Learned estimates of DFT results for materials that may not exist

Calculations on an O vacancy defect (Va_O) in In₃VO₇ [No. 160] with ML-DD-RSH-CAM (remark: further charges may be stable) yield a trap level Et − Ev (0/1-) of 4.90 eV.

With ML-r2SCAN+rVV10, we obtain for ZnIn₂Cl₄ [No. 4] a hole effective mass of 1.42 m_0.

With an ML model of the study of adsorption in HSE06 (starting from r2SCAN's structures), we obtain for the (100) surface of Hf3MoZn2 [Fd-3m] a CO adsorption energy (HSE06) of -3.20 eV.

Calculations on Sc₄GeS₂ [No. 123] with ML-r2SCAN meta-GGA yield an E_form of -1.45 eV per atom.